Neural-network predictions for real and hypothetical materials:

silver tantalate/silver antimonate interface (substrate: Ba0.5Pb0.5Zr0.5Ti0.5O3(001))
functional: an ML model of a dielectric-dependent hybrid + spin-orbit coupling
remark: this method failed a lab check
valence band offset ΔE_v (positive if lower in AgSbO3): -0.13 eV

FePS (P21/c), O on S's site
functional: ML-r2SCAN with HSE06 band edges
remark: further charges may be stable
(+/0) level relative to the valence band maximum: 0.66 eV

Ti4WSi3 (I4/mcm, #140), (301) surface plane
functional: ML-r2SCAN
E_surf: 2.40 J/m^2

zirconia(11-1) (P21/c)/Si2CN4(100) (Aea2) interface
functional: ML-r2SCAN+rVV10 with HSE06 band edges
valence band offset ΔE_v (positive if lower in Si2CN4): -1.12 eV

AlGa2 (Fm-3m, #225)
functional: ML-r2SCAN
remark: without LO-TO splitting
top zone-centre optical mode: 217 cm⁻¹

amorphous Sn69Zn18Ga13 oxide
functional: ML-r2SCAN+rVV10
remark: a learned potential made the glass
elastic modulus (E): 125 GPa

Ba3Li15Zn6WN13 (P1, #1)
functional: ML-HSE06
predicted energy gap: 2.77 eV

Hg3Ga2S6 (C2/c), (31-1) surface, from the bulk band edges
functional: ML-HSE06
VBM depth below vacuum: 6.64 eV